# Values estimated by a neural network for real and hypothetical materials

Sr2InIrO6 [C2/m] / ML-r²SCAN / estimated band gap with spin-orbit coupling: 0.14 eV
monoclinic ZnBiPt [C2/m, #12] / ML-HSE / estimated band gap with spin-orbit coupling: 0.00 eV
Nb5Ir24Pd36Pt15 [P6/mmm] / ML-r²SCAN / estimated band gap with spin-orbit coupling: 0.00 eV
monoclinic S$_{9}$H$_{6}$IN [Pm, #6] / ML-HSE / estimated band gap with spin-orbit coupling: 2.53 eV
SnEr2Se4 [Pnma] / ML-HSE (remark: 4f levels left out) / estimated band gap with spin-orbit coupling: 1.97 eV
tetragonal Cu$_{2}$BaZrS$_{4}$ [I$\bar{4}$2m, #121] / ML-HSE / estimated band gap with spin-orbit coupling: 2.36 eV
orthorhombic RaLuAgTe$_{3}$ [Cmcm, #63] / ML-HSE / estimated band gap with spin-orbit coupling: 1.20 eV
monoclinic Na$_{2}$SnO$_{3}$ [C2/c, #15] / ML-r²SCAN / estimated band gap with spin-orbit coupling: 3.41 eV